Surrogate-model predictions

We ran ML-predicted HSE06 on interstitial Li beside substitutional P on the La sublattice in rhombohedral LaAlO3 [R-3c] (remark: shallow levels aren't counted) and found that its E(-1/-2) − E_VBM is 4.65 eV.

We ran ML-predicted HSE06 on substitutional Ta on the In sublattice paired with a Be atom at an interstitial site in bixbyite In2O3 [Ia-3] (remark: shallow levels aren't counted) and found that its ε(+3/+2) above the valence band maximum is 2.34 eV.

When Ga on Ge's site next to N on Si's site in SiGe, ordered as zinc blende (the real alloy is random) is calculated with estimated HSE06, the pair binding energy (Ga_Ge(-1) + N_Si(0) → Ga_Ge–N_Si(-1)) is 0.45 eV.

When the 0 state of Zn-site Mo with an adjacent Zn vacancy in zinc-blende ZnTe is calculated with ML-r2SCAN, the energy barrier for diffusion (excluding formation) is 1.62 eV.

When Sn on Si's site next to interstitial Hf in HfSiO4 [I41/amd] is calculated with ML-estimated HSE06, the complex binding energy for total charge -2 is 1.84 eV.

We ran ML-r2SCAN on Ti on interstitial sites [+2] in rhombohedral YOF and found that its activation energy for migration is 1.76 eV.

We ran ML-HSE06 on a La_B substitution next to Ti replacing a B atom in bulk hexagonal BN (remark: shallow levels aren't counted) and found that its location of ε(+2/+1) above the valence band edge is 0.62 eV.

When the B_W-Zr_W pair in 2H-WS2 is calculated with ML-HSE06, the binding energy of the complex formed via B_W(0) + Zr_W(0) → B_W–Zr_W(0) is 0.76 eV.

When Pt substituting for C paired with Sn in place of one C atom in diamond is calculated with ML-estimated HSE06 (remark: shallow levels aren't counted), the ε(0/-1) above the valence band maximum is 3.23 eV.

When an extra Cr atom between lattice sites immediately neighbouring the Sr-on-Al substitution in wurtzite AlN [P63mc] is calculated with ML-HSE06 (remark: shallow levels aren't counted), the ε(+1/0) − E_V is 2.63 eV.

We ran surrogate HSE06 on the Mo_Cd-Y_Cd complex in zinc-blende CdTe and found that its binding energy evaluated at the conduction band's bottom is 0.1 eV.

When Co(i), q = +1 in rhombohedral LiTaO3 is calculated with ML-estimated r2SCAN, the kinetic barrier to long-range diffusion is 1.43 eV.

When interstitial Sr diffusion in GaP [F-43m] (zinc-blende, charge +2) is calculated with ML-predicted HSE06, the migration barrier is 1.51 eV.

When a complex of a F_O substitution and an extra, interstitial nitrogen atom in HfZrO4 [Pc] (an ordered alloy) is calculated with ML-predicted HSE06 (remark: shallow levels aren't counted), the ε(0/-1) referenced to the valence band edge is 5.03 eV.

We ran surrogate HSE06 on an Ag atom occupying a Ga site next to a C atom occupying a N site in wurtzite GaN and found that its energy gain upon Ag_Ga(-1) + C_N(-1) → Ag_Ga–C_N(-2) is 0.05 eV.

When the nearest-neighbour pair of substitutional Nb on the Mo site and substitutional Be on the Mo site in bulk 2H-MoS2 is calculated with surrogate HSE06, the binding energy (positive if they attract) (Be_Mo(0) + Nb_Mo(-1) + h⁺ → Be_Mo–Nb_Mo(0)) is 0.37 eV.

We ran ML-HSE06 on the P_O substitutional defect paired with the Mo_Ga substitutional defect at nearest-neighbour distance in β-Ga2O3 (remark: shallow levels aren't counted) and found that its +5/+3 level below the conduction band minimum is 2.9 eV.

We ran ML-predicted HSE06 on substitutional Zr on the Cu site next to a single O vacancy in Cu2O [Pn-3m] (remark: shallow levels aren't counted) and found that its energy of the +1/0 transition above the valence band top is 1.45 eV.

We ran estimated HSE06 on a complex of lanthanum at an indium site and titanium on the zinc site in crystalline InGaZnO4, with Ga and Zn ordered in rows and found that its neutral-state association energy is 0.11 eV.

We ran estimated r2SCAN on interstitial Hf atoms with charge +4 in BeO (wurtzite) and found that its activation energy for migration is 2.72 eV.

We ran ML-predicted HSE06 on the P_O-Cl_i pair in quartz-type GeO2 and found that its binding energy (Fermi level at the conduction band's bottom) is 0.17 eV.

We ran ML-predicted HSE06 on the first-neighbour pair formed by the I_O substitutional defect and the Fe-on-Si substitution in low quartz (SiO2) (remark: shallow levels aren't counted) and found that its transition level above valence band (-1/-2) is 7.68 eV.

We ran ML-estimated HSE06 on a nearest-neighbor pair of a V_O vacancy and lanthanum in place of one tin atom in litharge-type SnO and found that its charge-neutral pair binding energy is 0.63 eV.

We ran ML-HSE06 on the Al-on-Hf substitution paired with Be occupying one Hf site at nearest-neighbour distance in polar orthorhombic HfO2 and found that its binding energy (positive if they attract) (Al_Hf(-1) + Be_Hf(-2) → Al_Hf–Be_Hf(-3)) is 0.05 eV.